Within ML-DFT-r2SCAN, PbRh deposited on ZrO2 (remark: a learned potential made the glass; this method failed a lab check) is found to have a WF_eff of 4.25 eV.
largely disordered Lu3Zr deposited on ZrO2, interfacial oxygen 2 nm⁻² was studied in ML-DFT-r2SCAN (remark: a learned potential made the glass; this method failed a lab check), where its WF_eff equals 3.46 eV.
Within ML-DFT-r2SCAN, crystalline Hf3Ta deposited on ZrO2, interfacial oxygen 4.5 nm⁻² (remark: a learned potential made the glass; this method failed a lab check) is found to have a WF_eff of 3.56 eV.
CuCa on amorphous ZrO2 was studied in ML-DFT-r2SCAN (remark: a learned potential made the glass; this method failed a lab check), where its WF_eff equals 3.55 eV.
Within ML-DFT-r2SCAN, LaZr deposited on HfO2 (remark: a learned potential made the glass; this method failed a lab check) is found to have a WF_eff of 3.31 eV.
Ta3In deposited on HfO2 was studied in ML-DFT-r2SCAN (remark: a learned potential made the glass; this method failed a lab check), where its WF_eff equals 3.85 eV.
Within ML-DFT-r2SCAN, IrSc deposited on ZrO2 (remark: a learned potential made the glass; this method failed a lab check) is found to have a WF_eff of 3.72 eV.
crystalline RuTi deposited on Al2O3 was studied in ML-DFT-r2SCAN (remark: a learned potential made the glass; this method failed a lab check), where its WF_eff equals 4.12 eV.